Learned estimates of DFT results for materials that may not exist (not calculations):

At the ML-r2SCAN shifted to the HSE06 gap level, MgCd7Be8O16 (I-4) shows a refractive index at long wavelengths of 1.9.
According to ML-r2SCAN+rVV10 shifted to the HSE06 gap, C₁₇H₁₂MgAsO (P1̄) has a refractive index at long wavelengths of 1.9.
At the ML-r2SCAN shifted to the HSE06 gap level, BiAuSCl₂ (Cmcm) shows a refractive index at long wavelengths of 2.6.
According to ML-r2SCAN+rVV10 shifted to the HSE06 gap, Sr4OSe3 (Pmm2) has a refractive index at long wavelengths of 2.1.
According to ML-r2SCAN shifted to the HSE06 gap, Rb₂B₂Ta₂O₉ (P1̄) has a refractive index at long wavelengths of 1.8.
At the ML-r2SCAN+rVV10 shifted to the HSE06 gap level, SrPb5S6 (C2/m) shows a refractive index at long wavelengths of 3.3.
According to ML-r2SCAN shifted to the HSE06 gap+SOC, TlCdIrCl6 (P312) has a refractive index at long wavelengths of 2.0.
At the ML-r2SCAN+U shifted to the HSE06 gap level, CsNiPdF₅ (Imma) shows a refractive index at long wavelengths of 1.6.
According to ML-r2SCAN shifted to the HSE06 gap, Ag₂SeO₄ (Fddd) has a refractive index at long wavelengths of 1.9.
According to ML-r2SCAN+rVV10 shifted to the HSE06 gap, C₁₃H₁₄Ga₂O (Pm) has a refractive index at long wavelengths of 1.8.
At the ML-r2SCAN+rVV10 shifted to the HSE06 gap level, CsTl₂MnI₄ (P2/m) shows a refractive index at long wavelengths of 2.2.
According to ML-r2SCAN+rVV10 shifted to the HSE06 gap, C₇H₁₁RhO₇ (P2₁) has a refractive index at long wavelengths of 1.7.
At the ML-r2SCAN+rVV10 shifted to the HSE06 gap level, Cs₂TlBiS₃ (P1̄) shows a refractive index at long wavelengths of 2.3.
According to ML-r2SCAN shifted to the HSE06 gap, Na2LiMoN3 (R-3m) has a refractive index at long wavelengths of 2.3.
At the ML-r2SCAN+rVV10 shifted to the HSE06 gap level, RbAlSeS (C2) shows a refractive index at long wavelengths of 2.0.
At the ML-r2SCAN+U shifted to the HSE06 gap level, MnCrHfO₇ (P3̄1c) shows a refractive index at long wavelengths of 2.2.
At the ML-r2SCAN+rVV10 shifted to the HSE06 gap level, Li₂TlBiCl₆ (R3̄) shows a refractive index at long wavelengths of 1.9.
According to ML-r2SCAN shifted to the HSE06 gap+SOC, MgClF (P1̄) has a refractive index at long wavelengths of 1.58.
According to ML-r2SCAN+rVV10 shifted to the HSE06 gap, RbCdAlCl6 (P312) has a refractive index at long wavelengths of 1.7.
At the ML-r2SCAN+rVV10 shifted to the HSE06 gap level, Sn3Sb24Pb21Xe2 (C2) shows a refractive index at long wavelengths of 5.1.
At the ML-r2SCAN+rVV10 shifted to the HSE06 gap level, CdCl₂ (Pna2₁) shows a refractive index at long wavelengths of 1.8.
At the ML-r2SCAN+rVV10 shifted to the HSE06 gap level, Ge₃PH₃₂C₃₁O₄ (P1̄) shows a refractive index at long wavelengths of 1.8.
At the ML-r2SCAN+rVV10 shifted to the HSE06 gap level, La₃ScS₆ (R3̄) shows a refractive index at long wavelengths of 2.3.
According to ML-r2SCAN+rVV10 shifted to the HSE06 gap, (F3O)2F2Sn2O6 (Pccn) has a refractive index at long wavelengths of 1.50.